Surrogate-model predictions

According to estimated r2SCAN+rVV10, a Fm-3m Ir(110)/F-43m HoNiSb(110) junction (remark: this method failed a lab check: work of separation) has an ideal work of separation of 3.69 J m-2.
According to estimated r2SCAN+rVV10, a Pnnm CaBr2(110)/R-3 Y6WO12(10-11) junction has an ideal work of separation of 1.02 J m-2.
According to estimated r2SCAN+rVV10, a P63/mmc Ti(10-11)/Fd-3m YRh2(110) junction has an ideal work of separation of 4.79 J m-2.
At the estimated r2SCAN+rVV10 level, an Im-3m Ta(100)/I4/m Nb4N5(100) junction shows an ideal work of separation of 3.59 J m-2.
At the estimated r2SCAN+rVV10 level, Fm-3m TiN(100) on Fm-3m K2PtCl6(100) (remark: this method failed a lab check: work of separation) shows an ideal work of separation of 0.71 J m-2.
According to estimated r2SCAN+rVV10, a Pm-3m LaCd(100)/P6/mmm SrPd5(0001) junction has an ideal work of separation of 3.97 J m-2.
According to estimated r2SCAN+rVV10, a Pna21 CdP2(100)/R-3m AgScO2(0001) junction has an ideal work of separation of 1.71 J m-2.
According to estimated r2SCAN+rVV10, a Fd-3m C(111)/Pn-3m Cu2O(110) junction has an ideal work of separation of 1.25 J m-2.
At the estimated r2SCAN+rVV10 level, a P6/mmm ZrB2(11-20)/F-43m BeTe(100) junction (remark: this method failed a lab check: work of separation) shows an ideal work of separation of 2.3 J m-2.
According to estimated r2SCAN+rVV10, Pmmn CuTe(001) on P4/nmm TaMoN(001) has an ideal work of separation of 1.1 J m-2.
At the estimated r2SCAN+rVV10 level, a Pm-3m Pd3Sn(100)/P42/mnm IrO2(110) junction shows an ideal work of separation of 2.18 J m-2.
According to estimated r2SCAN+rVV10, P63/mmc AuSn(10-10) on P63/mmc MoSe2(0001) (remark: this method failed a lab check: work of separation) has an ideal work of separation of 0.46 J m-2.
According to estimated r2SCAN+rVV10, a Pm-3m YZn(100)/I4/mcm CuAl2(110) junction has an ideal work of separation of 2.78 J m-2.
According to estimated r2SCAN+rVV10, an I4/mmm Hf3Te2(001)/Cmce Ga(001) junction has an ideal work of separation of 0.5 J m-2.
At the estimated r2SCAN+rVV10 level, Rh(111) in contact with Si-ended RuSi(111) (caesium chloride type) (remark: this method has passed no lab check, and failed one on pairs that react) shows an ideal work of separation of 4.61 J m-2.
According to estimated r2SCAN+rVV10, Pm-3m Ca3SnO(100) on R-3c Fe2O3(10-11) has an ideal work of separation of 2.43 J m-2.